Machine-learning estimates, not calculations

crystal; method; remark; interfacial work of separation [J m-2]
AuSn4 (001) on top of AuZn (100); ML-estimated r²SCAN+rVV10; -; 1.45
monoclinic MoO2 (010) on top of La2Pd2O5 (110); ML-estimated r²SCAN+rVV10; this method failed a lab check: work of separation; 1.52
Mo-terminated Mo3Si (110) covered by Rh (111); ML-estimated r²SCAN+rVV10; this method has passed no lab check, and failed one on pairs that react; 5.16
Hf3AlN (001) on top of B13C2 (01-12); ML-estimated r²SCAN+rVV10; -; 4.26
Fm-3m BaF2(110) on Immm Na2PtO2(001); ML-estimated r²SCAN+rVV10; -; 1.18
P6/mmm TaB2(10-11) on Im-3m Li(110); ML-estimated r²SCAN+rVV10; -; 2.21
Cu2S (101) on top of Sb2Se3 (100); ML-estimated r²SCAN+rVV10; -; 0.52
Sn (110) on top of KNdTe2 (10-11); ML-estimated r²SCAN+rVV10; this method failed a lab check: work of separation; 0.48
Pm-3m TiIr3(111) on P63/mmc Lu(0001); ML-estimated r²SCAN+rVV10; -; 4.57
PtAl (110) on top of TlErS2 (0001); ML-estimated r²SCAN+rVV10; this method failed a lab check: work of separation; 0.8
Ni (100) on top of CaAgP (10-10); ML-estimated r²SCAN+rVV10; this method failed a lab check: work of separation; 3.05
Mo3Ge (110) on top of polar orthorhombic ZrO2 (110); ML-estimated r²SCAN+rVV10; this method failed a lab check: work of separation; 2.46
Cmcm Pd3Te2(110) on I4/mcm Zr2Ni(101); ML-estimated r²SCAN+rVV10; -; 3.86
TaB (010) on top of CdZnTe2 (100) [zincblende (110)]; ML-estimated r²SCAN+rVV10; this method failed a lab check: work of separation; 2.28
Fm-3m AgCl(100) on Pmc21 AlInN2(100) [wurtzite (11-20)]; ML-estimated r²SCAN+rVV10; -; 1.62
Ag2O3 (010) on top of SnSe (100) (Pnma); ML-estimated r²SCAN+rVV10; -; 2.64